Machine-learning estimates, not calculations

Formula & Space group & Case & Functional & Remark & Result \\
\hline
α-Al2O3 & - & interstitial vanadium atom next to Lu at the Al position & ML-predicted HSE & shallow levels aren't counted & transition level above valence band (+2/+1) 4.07 eV \\
diamond cubic Si & Fd-3m & Ti on Si's site next to interstitial Si & ML-HSE06 & - & binding energy (attraction positive) for Ti_Si(0) + Si_i(0) → Ti_Si–Si_i(0) 0.81 eV \\
monoclinic HfO2 & P21/c & extra, interstitial K atom beside substitutional Sc on the Hf sublattice & ML-estimated HSE06 & - & binding energy (positive if they attract) (Sc_Hf(0) + K_i(+1) → Sc_Hf–K_i(+1)) 0.36 eV \\
Si2N2O & - & C interstitial, q = -2, orthorhombic & ML-estimated r2SCAN & - & migration barrier 1.97 eV \\
In0.5Ga0.5As, with In and Ga in alternate (001) planes (the real alloy is mostly random) & - & Zr on In's site next to a vacancy of In & ML-predicted HSE06 & - & binding energy for all-neutral constituents 0.98 eV \\
wurtzite GaN & - & Ni substituting for Ga paired with a V_Ga vacancy & surrogate HSE06 & shallow levels aren't counted & ε(+1/0) referenced to the valence band edge 0.64 eV \\
zinc-blende GaP & F-43m & In at a site normally held by Ga paired with Be on the Ga sublattice at nearest-neighbour distance & ML-predicted HSE06 & - & binding energy (positive if they attract) (between neutral defects) 0.05 eV \\
zinc-blende SiGe & - & nearest-neighbor pair of a Sb atom occupying a Si site and F on the Ge site, an ordered alloy & ML-predicted HSE06 & - & binding energy (positive if they attract) (F_Ge(-1) + Sb_Si(+1) → F_Ge–Sb_Si(0)) 1.65 eV \\
ZrO2 & P42/nmc & W migration by the interstitial mechanism, tetragonal, charge +2 & surrogate r2SCAN & - & migration enthalpy 2.23 eV \\
fcc Ir & - & Ir-site As with an adjacent Ir vacancy & ML-predicted r2SCAN & - & migration barrier 1.95 eV \\
hafnon, HfSiO4 & - & Al substituting for Si beside Ag at a Si site & ML-estimated HSE06 & shallow levels aren't counted & thermodynamic charge transition level (+1/0) from the valence band 0.52 eV \\
rhombohedral LaAlO3 & - & Fe interstitial [+3] & ML-predicted HSE06 & - & activation energy for migration 2.08 eV \\